| crystal | space group | method | ρλ figure of merit along the worst transport axis [×10⁻¹⁶ Ω m²] |
|---|---|---|---|
| Ag4Au2Y3 | No. 12 | ML-r2SCAN | 19.4 |